1. Th4UO10 (R-3m): ML-r2SCAN+U hole mass 6.6 m_e
2. Mg3NbMoP2N3 (P6_3/mmc): ML-r2SCAN, averaged at 300 K, over all directions mean hole mass 0.45 mₑ
3. LiInSeS (R3m): ML-r2SCAN hole mass 0.83 m_e
4. NaPbBiO3 (P2_1/m): ML-r2SCAN+rVV10 hole mass 2.13 m_e
5. PrAg3Se3 (P-31m): ML-r2SCAN+rVV10 hole mass 0.64 m_e
6. K3TlPu2Se6 (C2/m): ML-r2SCAN+rVV10 hole mass 2.04 m_e
7. CsBiTe2 (P6_3/mmc): ML-r2SCAN+rVV10 hole mass 1.30 m_e
8. K2Pd(SeO4)2 (P-1): ML-r2SCAN hole mass 12.7 m_e
9. Gd2SnBr2 (P-3m1): ML-r2SCAN+rVV10 hole mass 0.99 m_e
10. SrV4Te6 (P1): ML-r2SCAN+rVV10 hole mass 2.42 m_e
11. Fr4PdO5 (I4): ML-r2SCAN hole mass 9.2 m_e
12. K3Ho2ScSe6 (C2/m): ML-r2SCAN+rVV10 hole mass 0.66 m_e
13. AgAlTe2 (P3): ML-r2SCAN, averaged at 300 K, over all directions mean hole mass 0.70 mₑ
14. C6H4N2O2S (P2_1/c): ML-r2SCAN+rVV10, without spin-orbit coupling, averaged at 300 K, over all directions mean hole mass 5.5 mₑ
15. BaTa4(PO4)6 (R-3): ML-r2SCAN hole mass 11.4 m_e
16. PbPd(BO3)2 (R-3): ML-r2SCAN hole mass 2.02 m_e